Estimates, from a fitted model

Columns: ML-estimated bandgap [electron-volts]; ML-estimated θ_D [kelvins]; ML-estimated zero-frequency dielectric constant; ML-estimated melting point T_m [K]
InSiSe2.3S0.7 | 1.9 202 12.3 1025
MgNd₂S₄ | 2.7 288 16.3 1726
LaNaSSe | 3.2 251 13.2 1606
C₈F₃O₄Pb | 3.1 210 5.2 561
BiHg₃S₄Cl | 2.1 158 30.9 889
Ga₁.₅₇Sb₀.₄₃Se₀.₃ | 0.63 231 22.8 696
KVAg2O4 | 2.4 231 9.5 1086
SiAg₂HgSe₄ | 1.5 168 13.1 1050
Si₀.₉₂Ge₀.₀₈O₂ | 7.9 558 4.77 1391
LiTbSe2 | 2.6 245 17.0 1662
Cs₂Cd₀.₉₄Hg₀.₀₆Sn₃Se₈ | 2.0 145 10.2 947
Hf₀.₉₉Fe₀.₀₁Se₂ | 1.2 191 31.5 1737
MnPbGe₂O₆ | 3.0 353 12.6 1307
ordered Mg₀.₅Hg₁.₅SF₂ | 2.8 195 13.7 921
FeGa₂.₆₈Al₀.₃₂ | 0.40 404 35.6 1047
PdCdBr | 1.7 159 13.5 877